Machine-learning estimates

Q: What does ML-DFT (r2SCAN) give for a single aluminum impurity atom in bcc Ca?
A: The solution energy referenced to the solute's elemental chemical potential is 0.03 eV.

Q: What does ML-HSE06 with spin–orbit coupling give for the InSb0.3125P0.6875–Al0.875Ga0.125As0.5Sb0.5 heterointerface on a (001) InP substrate (remark: this method failed a lab check)?
A: The valence band step from Al0.875Ga0.125As0.5Sb0.5 to InP0.6875Sb0.3125 is 0.31 eV.

Q: What does ML-r²SCAN+U give for Sr4Ca3MnO8 [R-3m, rhombohedral]?
A: The hole eff. mass is 4.7 m_0.

Q: What does ML-r²SCAN+rVV10 with HSE06 band edges give for antisite Zn on the Hg sublattice (Zn_Hg) in HgZnS2 [Pmn21, orthorhombic] (in the growth that favours it most) (remark: further charges may be stable)?
A: The formation energy with the Fermi level at midgap is -0.05 eV.

Task: estimate the ML-r²SCAN+rVV10 result for LaHoPb3S9 [P21, monoclinic] (remark: 4f levels left out).
Answer: estimated electronic band gap 0.99 eV

Task: estimate the ML-DFT (r2SCAN) result for SiInI7 [Ibam, orthorhombic].
Answer: bulk modulus B_0 8.0 GPa

Task: estimate the ML-r²SCAN+U result for the neutral Ce vacancy (V_Ce) in Ce2OCl3 [C2/m, monoclinic] (Ce-rich).
Answer: ΔE_f 3.42 eV

Q: What does ML-r²SCAN+rVV10 give for In6Bi [R-3]?
A: The bulk modulus B_0 is 42.0 GPa.